Learned estimates of DFT results for materials that may not exist (not first-principles results):

With ML-DFT (r2SCAN), we obtain for orthorhombic Mn6SnSb (#25) an interband part of Im ε(ω) at a photon energy of 1.25 eV of 26.2.
With ML-DFT (r2SCAN), we obtain for monoclinic Sr2SnO2Te2 (#12) a phonon contribution to the Helmholtz free energy (T = 1000 K) of -410 meV per atom.